Predictions of a model fitted to DFT for known or invented materials (not calculations).

1. ZrTeSe homobilayer: ML-r²SCAN+rVV10 (remark: this method failed a lab check) ideal work of separation 0.295 J/m²
2. ZrNbB<sub>4</sub> in P6/mmm, #191: ML-GGA-PBEsol room-temperature resistivity 6.4 μΩ-cm
3. ML α-In<sub>2</sub>Se<sub>3</sub> (tetrahedral In down)/Ru(10-10): ML-r²SCAN+rVV10 work of adhesion W<sub>adh</sub> for rigid separation 4.29 J/m²
4. ML BiOI/Ta(100): ML-r²SCAN+rVV10 with HSE06 band edges (remark: this method failed a lab check) electron injection barrier -0.71 eV
5. amorphous As54Sr34Ti12 oxynitride with 36% N: ML-HSE (remark: a learned potential made the glass) estimated E<sub>gap</sub> (incl. tail states) 3.29 eV
6. potassium tetrafluorobromate in I4/mcm, #140, (100) face: ML-r²SCAN E<sub>vac</sub> − E<sub>VBM</sub> 7.63 eV
7. β-Al1.5In0.25Ga0.25O3/β-Al0.75In0.25GaO3 on β-Al1.25In0.25Ga0.5O3(001): an ML model of a dielectric-dependent hybrid + spin-orbit coupling (remark: this method failed a lab check) conduction band discontinuity ΔE<sub>c</sub> (positive if higher in β-Al<sub>0.75</sub>In<sub>0.25</sub>GaO<sub>3</sub>) -0.45 eV
8. germanium tetrafluoride in I4/mmm, #139, (102) face: ML-r²SCAN+rVV10 E<sub>vac</sub> − E<sub>VBM</sub> 10.27 eV
9. amorphous Mg34Si31Al21La14 oxide: ML-r²SCAN (remark: a learned potential made the glass) estimated E<sub>gap</sub> (incl. tail states) 4.24 eV
10. amorphous P68Hf32 oxynitride with 27% N: ML-r²SCAN+rVV10 (remark: a learned potential made the glass) elastic modulus 95 GPa
11. amorphous aluminum lead oxide (Al<sub>0.78</sub>Pb<sub>0.22</sub>O<sub>1.39</sub>): ML-r²SCAN with HSE06's shift (remark: a learned potential made the glass; this method failed a lab check) estimated optical band gap E<sub>g</sub> from the Tauc plot 4.02 eV
12. ordered GeSb<sub>0.5</sub>As<sub>1.5</sub> in Pbam, #55: ML-r²SCAN bulk modulus 18.9 GPa
13. BeSO<sub>3</sub>·H<sub>2</sub>O in P2<sub>1</sub>2<sub>1</sub>2<sub>1</sub>, #19: ML-r²SCAN (remark: without LO-TO splitting) highest-frequency Γ mode without LO–TO splitting 3448 cm⁻¹
14. amorphous Te-Sb (19 at.% Sb, balance Te): ML-r²SCAN+D3 (remark: a learned potential made the glass) ΔE<sub>f</sub> 0.05 eV atom⁻¹
15. crystalline Cr<sub>3</sub>W/a-Al<sub>2</sub>O<sub>3</sub>, interfacial oxygen 2 nm⁻²: ML-r²SCAN (remark: a learned potential made the glass) work of adhesion W<sub>ad</sub> for rigid separation 2.29 J/m²
16. Sc<sub>5</sub>Cd<sub>4</sub> in R3c, #161: ML-r²SCAN bulk modulus 67 GPa